MgSi2Sn (P6_3/mmc, hexagonal) was studied in ML-r²SCAN, where its plasma frequency equals 5.1 eV.
Within ML-r²SCAN, BaIn2Sc4 (Cmmm) is found to have a plasma frequency of 2.2 eV.
Within ML-r²SCAN, Mg2Al2Zn5In8 (Cmm2, orthorhombic) is found to have a plasma frequency of 6.8 eV.
Within ML-r²SCAN, Ru12Ga3Sn (R3m, rhombohedral) is found to have a plasma frequency of 3.8 eV.